According to ML-r²SCAN, Sc in Au at 550 K has a Gibbs energy of GB segregation of -0.16 eV.
At the ML-r²SCAN level, Mg in the Ni matrix (T = 900 K) shows a Gibbs energy of GB segregation of -0.55 eV.